Machine-learning estimates, not calculations

compound & space group & case & theory & result \\
\hline
alpha-Al2O3 & R-3c & interstitial H next to interstitial N & estimated HSE06 & complex binding energy (H$_\text{i}$[+] + N$_\text{i}$[2+] → (H$_\text{i}$–N$_\text{i}$)[3+], positive means attraction) -0.39 eV \\
4H-SiC & - & F$_\text{i}$-Cr$_\text{i}$ & surrogate HSE06 & complex binding energy (Cr$_\text{i}$[+] + F$_\text{i}$[-] → (Cr$_\text{i}$–F$_\text{i}$)[0], positive means attraction) 1.06 eV \\
2H-MoS2 & P63/mmc & Re on Mo's site next to interstitial Cu & estimated HSE06 & complex binding energy (Re$_\text{Mo}$[0] + Cu$_\text{i}$[+] → (Re$_\text{Mo}$–Cu$_\text{i}$)[+], positive means attraction) 0.1 eV \\
β-Ga2O3 & C2/m & C on O's site next to Mo on Ga's site & ML-estimated HSE06 & complex binding energy (C$_\text{O}$[4+] + Mo$_\text{Ga}$[3+] → (C$_\text{O}$–Mo$_\text{Ga}$)[7+], positive means attraction) -2.88 eV \\
wurtzite GaN & P63mc & Mg on Ga's site next to P on Ga's site & estimated HSE06 & complex binding energy (Fermi level at the valence band maximum, positive means attraction) 0.93 eV \\
ZnO & - & Y$_\text{Zn}$-S$_\text{O}$ & surrogate HSE06 & complex binding energy (neutral defects, positive means attraction) -0.18 eV \\
GaAs & - & H$_\text{i}$-Mo$_\text{Ga}$ & estimated HSE06 & complex binding energy (Mo$_\text{Ga}$[+] + H$_\text{i}$[+] → (Mo$_\text{Ga}$–H$_\text{i}$)[2+], positive means attraction) 0.1 eV \\
baddeleyite-type HfO$_{2}$ & - & F$_\text{i}$-Be$_\text{i}$ & ML-HSE06 & complex binding energy (Be$_\text{i}$[2+] + F$_\text{i}$[-] → (Be$_\text{i}$–F$_\text{i}$)[+], positive means attraction) 0.99 eV \\